Estimates, from a fitted model

For each compound: ML-estimated band-gap energy [eV]; ML-estimated highest zone-center phonon frequency [THz]; ML-estimated bulk modulus [GPa]; ML-estimated tensile modulus [GPa]
ZnGaNO 2.99 21.4 160 190
RbSbO5H4 4.55 85.6 31 44.4
Sr2Cd0.7Ca0.3TeO6 4.07 23.0 130 135
Ge4Ru (P-1) 0.30 8.60 120 167
CuEuErSe3 1.78 5.84 51 70
W0.8Hf0.2Se2 1.02 8.94 53 82
K2Sn2Se5 1.91 7.57 17 25.3
Bi9S5.34Se0.66O7.5 1.36 15.2 55 69
Nd0.1Gd0.9NbO4 4.89 24.3 160 150
Na2CdGe1.92Sn0.08Se6 2.30 9.55 23 28.0
Pb0.9Ti0.1MnO3 1.93 20.9 90 116
Tl10Mn3Ge6Se20 1.44 8.75 27 29.6
ZnIn2Te0.82Se3.18 1.71 6.59 37 48.9
CuSiRhSe4 0.92 12.7 76 76
Bi2S2.04Te0.96 0.33 7.07 40 50
Sr0.74Ba1.26SiO4 6.50 28.5 90 109